Estimates from a network trained on simulations for real and hypothetical materials (not first-principles results).

Task: estimate the ML-r²SCAN result for Sc2PdAl3 (P63/mmc).
Answer: absorptive part ε_2 of the interband dielectric function averaged from 800 to 2500 nm 36

Task: estimate the ML-r²SCAN result for Li5Cu5Ru2Pt4 (Pbam).
Answer: absorptive part ε_2 of the interband dielectric function averaged from 800 to 2500 nm 53

Task: estimate the ML-r²SCAN result for Ca4FeCo2Sn (Pmm2).
Answer: absorptive part ε_2 of the interband dielectric function averaged from 800 to 2500 nm 22

Task: estimate the ML-r²SCAN result for LaPd2Sb (Pnma).
Answer: absorptive part ε_2 of the interband dielectric function averaged from 800 to 2500 nm 22

Task: estimate the ML-r²SCAN result for CrSi6P4 (P-6m2, hexagonal).
Answer: absorptive part ε_2 of the interband dielectric function averaged from 800 to 2500 nm 10

Q: What does ML-r²SCAN give for MgPt6Bi (P4/mmm, tetragonal)?
A: The absorptive part ε_2 of the interband dielectric function averaged from 800 to 2500 nm is 35.

Q: What does ML-r²SCAN give for CaLa2Ag (Immm)?
A: The absorptive part ε_2 of the interband dielectric function averaged from 800 to 2500 nm is 40.

Q: What does ML-r²SCAN give for Y2Hf2SnGe6Pt8Au (P3m1)?
A: The absorptive part ε_2 of the interband dielectric function averaged from 800 to 2500 nm is 25.

Task: estimate the ML-r²SCAN result for MnFe4CuNi4 (P4_2/nmc, tetragonal).
Answer: absorptive part ε_2 of the interband dielectric function averaged from 800 to 2500 nm 26

Task: estimate the ML-r²SCAN result for CuCaGa2Si2 (P6_3/mmc, hexagonal).
Answer: absorptive part ε_2 of the interband dielectric function averaged from 800 to 2500 nm 14

Q: What does ML-r²SCAN give for Y2Au2Sn (P4/mbm, tetragonal)?
A: The absorptive part ε_2 of the interband dielectric function averaged from 800 to 2500 nm is 37.

Task: estimate the ML-r²SCAN result for Sc2Cu2Bi7 (Imm2, orthorhombic).
Answer: absorptive part ε_2 of the interband dielectric function averaged from 800 to 2500 nm 54

Q: What does ML-r²SCAN give for La2Rh4AgGe3 (P-4m2)?
A: The absorptive part ε_2 of the interband dielectric function averaged from 800 to 2500 nm is 36.

Q: What does ML-r²SCAN give for Sc3Ni7Al2 (R-3m)?
A: The absorptive part ε_2 of the interband dielectric function averaged from 800 to 2500 nm is 50.

Q: What does ML-r²SCAN give for SrCaIr2N2 (P-4m2, tetragonal)?
A: The absorptive part ε_2 of the interband dielectric function averaged from 800 to 2500 nm is 16.

Q: What does ML-r2SCAN+rVV10 give for AgPtSe4 (C2/m)?
A: The absorptive part ε_2 of the interband dielectric function averaged from 800 to 2500 nm is 33.

Q: What does ML-r2SCAN+rVV10 give for Lu3TaSe8 (R-3m, rhombohedral)?
A: The absorptive part ε_2 of the interband dielectric function averaged from 800 to 2500 nm is 4.

Task: estimate the ML-r²SCAN result for Ag2SrSn6 (P-31m).
Answer: absorptive part ε_2 of the interband dielectric function averaged from 800 to 2500 nm 61

Q: What does ML-r2SCAN+rVV10 give for Au2SiFe3 (Imm2, orthorhombic)?
A: The absorptive part ε_2 of the interband dielectric function averaged from 800 to 2500 nm is 38.

Q: What does ML-r²SCAN give for CaIr2Ga5 (Immm, orthorhombic)?
A: The absorptive part ε_2 of the interband dielectric function averaged from 800 to 2500 nm is 34.

Task: estimate the ML-r²SCAN result for PtAuZn6 (C2/m, monoclinic).
Answer: absorptive part ε_2 of the interband dielectric function averaged from 800 to 2500 nm 40

Task: estimate the ML-r²SCAN result for V6FeHf5 (Cmmm, orthorhombic).
Answer: absorptive part ε_2 of the interband dielectric function averaged from 800 to 2500 nm 38

Q: What does ML-r²SCAN give for Cr2ZnSi (P2_1/m, monoclinic)?
A: The absorptive part ε_2 of the interband dielectric function averaged from 800 to 2500 nm is 24.

Task: estimate the ML-r²SCAN result for Hf2IrAl8 (P4/mmm, tetragonal).
Answer: absorptive part ε_2 of the interband dielectric function averaged from 800 to 2500 nm 33